# ML estimates for possibly hypothetical materials (not calculations)

Within an ML model of a dielectric-dependent hybrid + spin-orbit coupling, a lead titanate/silver antimonate heterostructure, (001) orientation, at the in-plane lattice constant of Sr0.5Pb0.5TiO3 (remark: this method failed a lab check) is found to have a conduction band offset of AgSbO3 with respect to PbTiO3 of -1.97 eV.

Within an ML model of a dielectric-dependent hybrid + spin-orbit coupling, a β-Ga0.75Al1.25O3/β-Ga1.5Al0.5O3 heterostructure, (−201) orientation, at the in-plane lattice constant of β-Ga2O3 (remark: this method failed a lab check) is found to have a conduction band offset of β-Al0.5Ga1.5O3 with respect to β-Al1.25Ga0.75O3 of -0.70 eV.

Within an ML model of a dielectric-dependent hybrid + spin-orbit coupling, a Pb0.5Sr0.5TiO3/lead titanate heterostructure, (001) orientation, at the in-plane lattice constant of SrTiO3 (remark: this method failed a lab check) is found to have a conduction band offset of PbTiO3 with respect to Sr0.5Pb0.5TiO3 of -0.13 eV.

Within an ML model of a dielectric-dependent hybrid + spin-orbit coupling, a BaGe0.25Hf0.75O3/Pb0.5Ba0.5TiO3 heterostructure, (001) orientation, at the in-plane lattice constant of LaScO3 (remark: this method failed a lab check) is found to have a conduction band offset of Ba0.5Pb0.5TiO3 with respect to BaHf0.75Ge0.25O3 of -2.29 eV.